Machine-learning estimates for possibly hypothetical materials:

Q: What does ML-r²SCAN give for a crystalline CuTa/a-Al2O3 stack, interfacial oxygen 2 nm⁻² (remark: a learned potential made the glass; this method failed a lab check)?
A: The effective workfunction Φ_eff is 4.14 eV.